Estimated by a model fitted to DFT

[surrogate r2SCAN+rVV10] P6/mmm FeSn(20-21) on R-3m Sr3P2O8(01-15) (remark: this method failed a lab check: work of separation): work of separation = 0.82 J/m²
[surrogate r2SCAN+rVV10] hexagonal PtSb(10-10)/tetragonal Ba2Nb5O9(001) interface: work of separation = 1.17 J/m²
[surrogate r2SCAN+rVV10] hexagonal Ru(10-11)/monoclinic Pd7Se2(100) interface: work of separation = 3.66 J/m²
[surrogate r2SCAN+rVV10] R-3m PdCoO2(01-12) on R-3 MgPSe3(0001) (remark: this method failed a lab check: work of separation): work of separation = 0.59 J/m²